Properties predicted by machine learning for materials that may not exist (not first-principles results):

[ML-r²SCAN shifted to the HSE06 gap] TiYO3Cl in C2/m, #12: double refraction at long wavelengths = 0.065
[ML-r²SCAN shifted to the HSE06 gap] Ca(OLi)2 in C2/c: double refraction at long wavelengths = 0.0200
[ML-r²SCAN+rVV10 shifted to the HSE06 gap] Cs3KCd8Br20 in Cmcm: double refraction at long wavelengths = 0.0110
[ML-r²SCAN+U shifted to the HSE06 gap] CrKO4 in P21/c, #14: double refraction at long wavelengths = 0.076
[ML-r²SCAN+rVV10 shifted to the HSE06 gap] C12I10S2Se2 in P21, #4: double refraction at long wavelengths = 0.34
[ML-r²SCAN+rVV10 shifted to the HSE06 gap] YClBr2 in P-1, #2: double refraction at long wavelengths = 0.056
[ML-r²SCAN+rVV10 shifted to the HSE06 gap] PtS3 in P21/c, #14: double refraction at long wavelengths = 0.64
[ML-r²SCAN+rVV10 shifted to the HSE06 gap] As14H18O7 in P21: double refraction at long wavelengths = 0.089
[ML-r²SCAN+U shifted to the HSE06 gap] Cu4Zn2V3B2O17 in P1, #1: double refraction at long wavelengths = 0.195
[ML-r²SCAN+U shifted to the HSE06 gap] PbNiCdMg3O7 in P21, #4: double refraction at long wavelengths = 0.053
[ML-r²SCAN+rVV10 shifted to the HSE06 gap] PtSb10N2H10Cl4 in C2/m, #12: double refraction at long wavelengths = 0.36
[ML-r²SCAN+rVV10 shifted to the HSE06 gap] PuCsS2 in R-3m, #166: double refraction at long wavelengths = 0.265
[ML-r²SCAN+rVV10 shifted to the HSE06 gap] Ag6Zn5Na4Se3S2Cl10 in P21/c, #14: double refraction at long wavelengths = 0.056
[ML-r²SCAN+rVV10 shifted to the HSE06 gap] C14H11N3In in C2, #5: double refraction at long wavelengths = 0.28
[ML-r²SCAN+rVV10 shifted to the HSE06 gap] BaCaPoO in P63mc: double refraction at long wavelengths = 0.108
[ML-r²SCAN shifted to the HSE06 gap] BeMg2Cs2P6O20 in C2/m, #12: double refraction at long wavelengths = 0.0201